AsTaZr (#139) by ML-r²SCAN → estimated energy band gap 0.00 eV
Gd<sub>2</sub>Mg<sub>2</sub>NO<sub>11</sub>Si<sub>3</sub>Y (#82) by ML-r²SCAN → estimated energy band gap 2.88 eV
AgMnTe (#44) by ML-r2SCAN+rVV10 → estimated energy band gap 0.37 eV
Ti5MnAl6VCo11 (P63/mmc) by ML-r²SCAN → estimated energy band gap 0.00 eV
AuTa<sub>10</sub> (#139) by ML-r²SCAN → estimated energy band gap 0.00 eV
La2Sb3 (R-3) by ML-r²SCAN → estimated energy band gap 0.00 eV
Hf3TaZn3Rh10Pb7 (Fmm2) by ML-r²SCAN → estimated energy band gap 0.00 eV
Ag<sub>5</sub>GaSc (#63) by ML-r²SCAN → estimated energy band gap 0.00 eV